A fitted model's guesses (not calculations)

compound & functional & remark & result \\
\hline
CuSe$_2$(010)/RbNdS$_2$(10-14) interface & ML-r2SCAN+rVV10 with HSE06 band edges & this method failed a lab check; 4f levels left out & E$_c$ − E$_F$ at the interface 2.32 eV \\
Pbcn BiVO4(010) on F-43m GaAs(111)A, fit 2 & ML-r2SCAN+rVV10 & this method failed a lab check & work of separation 0.75 J/m^2 \\